Estimated by a model fitted to DFT

P-3m1 PtTe2(0001) on P63mc CdBr2(0001) [4H polytype] by surrogate r2SCAN+rVV10 (remark: this method failed a lab check: work of separation) → W<sub>sep</sub> 0.27 J/m^2
R-3m Bi(01-12) on P4/mmm TiAl(001) by surrogate r2SCAN+rVV10 → W<sub>sep</sub> 2.96 J/m^2
BaGeO<sub>3</sub>(001)/SrAgP(10-14) by surrogate r2SCAN+rVV10 → W<sub>sep</sub> 0.7 J/m^2
CaAg(010)/rhombohedral Al<sub>2</sub>O<sub>3</sub>(0001) by surrogate r2SCAN+rVV10 (remark: this method failed a lab check: work of separation) → W<sub>sep</sub> 2.26 J/m^2
Fm-3m NdTe(100) on Fm-3m YSe(100) by surrogate r2SCAN+rVV10 → W<sub>sep</sub> 0.62 J/m^2
TiC(100)/PtGeSe(010) by surrogate r2SCAN+rVV10 (remark: this method failed a lab check: work of separation) → W<sub>sep</sub> 0.83 J/m^2
C2/c CaGa4O7(100) on Immm K2PtS2(011) by surrogate r2SCAN+rVV10 → W<sub>sep</sub> 0.71 J/m^2
Nb<sub>3</sub>B<sub>2</sub>(100)/NiB(111) by surrogate r2SCAN+rVV10 → W<sub>sep</sub> 4.31 J/m^2